Estimated by a model fitted to DFT

crystal; symmetry; system; functional; result
3C-SiC; -; Bi on interstitial sites with charge +3; ML-predicted HSE06; migration enthalpy 3.9 eV
Al2O3; R-3c; Zn_Al–V_Al complex in the -3 charge state, corundum; surrogate r2SCAN; energy barrier for diffusion (excluding formation) 2.44 eV
β-Si3N4; -; nearest-neighbour pair of one Mg atom in place of a host Si atom and the Sn_Si substitutional defect; estimated HSE06; binding energy for Mg_Si(-1) + Sn_Si(0) → Mg_Si–Sn_Si(-1) 0.04 eV
rutile SnO2; P42/mnm; Ca on Sn's site next to Ga on Sn's site; estimated HSE06; binding energy (positive if they attract) (Ca_Sn(-1) + Ga_Sn(-1) → Ca_Sn–Ga_Sn(-2)) 0.2 eV